Estimates for ideal, clean interfaces

| formula | functional | remark | interfacial work of separation [J m-2] |
|---|---|---|---|
| triclinic HfZrO4(001) [baddeleyite (001)] covered by Ir3Si(001) | ML-predicted r2SCAN+rVV10 | this method failed a lab check: work of separation | 1.87 |
| B13C2(0001) covered by TiGe2(010) | ML-predicted r2SCAN+rVV10 | - | 2.83 |
| P42/mnm CoF2(100) on P-62m CaP(10-10) | ML-predicted r2SCAN+rVV10 | - | 1.98 |
| Ni3C(10-14) covered by Ni2In3(01-11) | ML-predicted r2SCAN+rVV10 | - | 3.39 |
| I41/amd SrCu2O2(100) on I4/mmm BaO2(110) | ML-predicted r2SCAN+rVV10 | - | 0.83 |
| R-3m KLaO2(0001) on Cc Cu2GeS3(010) | ML-predicted r2SCAN+rVV10 | - | 0.35 |
| 4H SiC(10-10) covered by PtS(110) | ML-predicted r2SCAN+rVV10 | - | 2.63 |
| ScRh3(100) covered by YRh2(111) | ML-predicted r2SCAN+rVV10 | - | 4.15 |
| Xe(111) covered by HfGe2(001) | ML-predicted r2SCAN+rVV10 | this method failed a lab check: work of separation | 0.23 |
| P6/mmm TiB2(10-11) on P63/mcm Ti5Si3(10-10) | ML-predicted r2SCAN+rVV10 | - | 4.37 |
| Fm-3m Ca(111) on Fd-3m HfMo2(110) | ML-predicted r2SCAN+rVV10 | - | 2.23 |
| Ni3Ge(111) covered by TbHg(100) | ML-predicted r2SCAN+rVV10 | - | 3.25 |